Estimates for ideal, clean interfaces

{"formula": "Co2B(211)/triclinic HfZrO4(110) [baddeleyite (110)] stack", "xc": "ML-predicted r2SCAN+rVV10", "remark": "this method failed a lab check: work of separation", "work of separation W_sep [J/m^2]": 1.46}
{"formula": "Sr(111) on YOF(0001) (rhombohedral oxyfluoride structure)", "xc": "ML-predicted r2SCAN+rVV10", "remark": "this method failed a lab check: a work of adhesion's change between two substrates", "work of separation W_sep [J/m^2]": 0.53}
{"formula": "IrF3(10-11)/BaTe(100) stack", "xc": "ML-predicted r2SCAN+rVV10", "work of separation W_sep [J/m^2]": 1.36}
{"formula": "I41/amd TbAsO4(100) on F-43m InAs(110)", "xc": "ML-predicted r2SCAN+rVV10", "work of separation W_sep [J/m^2]": 0.55}
{"formula": "WC(10-10)/BaZrN2(001) stack", "xc": "ML-predicted r2SCAN+rVV10", "remark": "this method failed a lab check: work of separation", "work of separation W_sep [J/m^2]": 1.35}
{"formula": "Nb5Ge3(110)/Pd16S7(110) stack", "xc": "ML-predicted r2SCAN+rVV10", "work of separation W_sep [J/m^2]": 3.97}
{"formula": "SnSe(100) [Pnma]/Pr2O2Te(101) stack", "xc": "ML-predicted r2SCAN+rVV10", "work of separation W_sep [J/m^2]": 0.59}
{"formula": "ZrPtGe(101)/ZrIr3(100) stack", "xc": "ML-predicted r2SCAN+rVV10", "work of separation W_sep [J/m^2]": 4.95}
{"formula": "CuAu(101)/Al5C3N(0001) stack", "xc": "ML-predicted r2SCAN+rVV10", "remark": "this method failed a lab check: work of separation", "work of separation W_sep [J/m^2]": 1.46}
{"formula": "Mo3Si(110)/SrHg(111) stack", "xc": "ML-predicted r2SCAN+rVV10", "work of separation W_sep [J/m^2]": 2.38}
{"formula": "ScPt3(100)/Hf3Ge2(111) stack", "xc": "ML-predicted r2SCAN+rVV10", "work of separation W_sep [J/m^2]": 4.64}
{"formula": "Fe(110) on cubic perovskite-structured KMgF3(110)", "xc": "ML-predicted r2SCAN+rVV10", "remark": "this method failed a lab check: a work of adhesion's change between two substrates", "work of separation W_sep [J/m^2]": 0.7}
{"formula": "TaNi2(001)/MgB2(0001) stack", "xc": "ML-predicted r2SCAN+rVV10", "work of separation W_sep [J/m^2]": 5.28}
{"formula": "AuSn(10-10)/tetragonal MoO2(001) stack", "xc": "ML-predicted r2SCAN+rVV10", "work of separation W_sep [J/m^2]": 1.08}
{"formula": "Sr2Ru3O10(100)/rhombohedral CuAlO2(11-20) stack", "xc": "ML-predicted r2SCAN+rVV10", "remark": "this method failed a lab check: work of separation", "work of separation W_sep [J/m^2]": 1.15}
{"formula": "ThGe(100)/FePt(100) stack", "xc": "ML-predicted r2SCAN+rVV10", "work of separation W_sep [J/m^2]": 3.38}
{"formula": "TiAl(101)/BaZnO2(0001) stack", "xc": "ML-predicted r2SCAN+rVV10", "remark": "this method failed a lab check: work of separation", "work of separation W_sep [J/m^2]": 2.39}
{"formula": "F-43m BP(110) on Fm-3m Li3Sb(111)", "xc": "ML-predicted r2SCAN+rVV10", "work of separation W_sep [J/m^2]": 0.79}
{"formula": "Pm-3m TbHg(111) on Fm-3m KF(100)", "xc": "ML-predicted r2SCAN+rVV10", "remark": "this method failed a lab check: work of separation", "work of separation W_sep [J/m^2]": 0.56}
{"formula": "Fe3O4(100)/HoAs(100) stack", "xc": "ML-predicted r2SCAN+rVV10", "work of separation W_sep [J/m^2]": 1.98}
{"formula": "FeRh(110)/WC(10-10) stack", "xc": "ML-predicted r2SCAN+rVV10", "work of separation W_sep [J/m^2]": 4.2}
{"formula": "Pm-3m HoTl(111) on Ibam Ti6Ge5(110)", "xc": "ML-predicted r2SCAN+rVV10", "work of separation W_sep [J/m^2]": 2.6}
{"formula": "Zr(0001)/Sn(100) stack", "xc": "ML-predicted r2SCAN+rVV10", "work of separation W_sep [J/m^2]": 3.17}
{"formula": "TaB2(10-12)/CoSi2(110) stack", "xc": "ML-predicted r2SCAN+rVV10", "work of separation W_sep [J/m^2]": 3.55}
{"formula": "I-42d MgGeAs2(100) on I-42d CdGeAs2(100)", "xc": "ML-predicted r2SCAN+rVV10", "work of separation W_sep [J/m^2]": 1.11}
{"formula": "BaWO4(001)/Ba2NF(10-14) stack", "xc": "ML-predicted r2SCAN+rVV10", "work of separation W_sep [J/m^2]": 0.73}
{"formula": "KNbO3(100)/SrHfO3(101) stack", "xc": "ML-predicted r2SCAN+rVV10", "work of separation W_sep [J/m^2]": 1.12}
{"formula": "YIr2(100)/TiAl3(001) stack", "xc": "ML-predicted r2SCAN+rVV10", "work of separation W_sep [J/m^2]": 4.64}
{"formula": "SmRh(111)/RbNdSe2(0001) stack", "xc": "ML-predicted r2SCAN+rVV10", "remark": "this method failed a lab check: work of separation", "work of separation W_sep [J/m^2]": 0.56}
{"formula": "Pnma NiSi(001) on C2/c YNbO4(22-1)", "xc": "ML-predicted r2SCAN+rVV10", "remark": "this method failed a lab check: work of separation", "work of separation W_sep [J/m^2]": 1.26}
{"formula": "Ta(100)/Ag2O3(010) stack", "xc": "ML-predicted r2SCAN+rVV10", "remark": "this method failed a lab check: work of separation", "work of separation W_sep [J/m^2]": 9.74}
{"formula": "CrSi2(10-10)/AuBr(001) stack", "xc": "ML-predicted r2SCAN+rVV10", "work of separation W_sep [J/m^2]": 1.04}